ML-r2SCAN gives a-SiO2/(Ba,Hg)O_x/a-HfO2 (Ba:Hg = 75:25 in the interlayer) (remark: a learned potential made the glass; this method failed a lab check; the HfO2 is largely crystalline) a ΔV_th of -1.318 V. ML-RPBE predicts that the (31-1) surface of Ti4Pt2In5 (P2/m) has an E_ad of H using RPBE of -0.43 eV. ML-r2SCAN predicts that NiPt3W2 (Pmm2) has an estimated band-gap energy of 0.00 eV. ML-r2SCAN+rVV10 predicts that SeTe4Zn5 (R3m) (remark: without LO-TO splitting) has a highest optical phonon frequency at Γ of 221 1/cm. ML-r2SCAN predicts that Si20.9Y12.8Ti1.8O64.5 glass (remark: a learned potential made the glass) has an estimated gap with tail states of 3.65 eV. ML-r2SCAN gives AsCdCs4Sb (R3m) an E_f of -0.55 eV per atom. ML-r2SCAN predicts that an isolated Ni solute atom in Pt (platinum) (Fm-3m) has a heat of solution with respect to the pure elemental solute of -0.39 eV. ML-HSE06 gives amorphous Si66Al34 oxynitride with 34% N (remark: a learned potential made the glass) an estimated gap with tail states of 4.61 eV.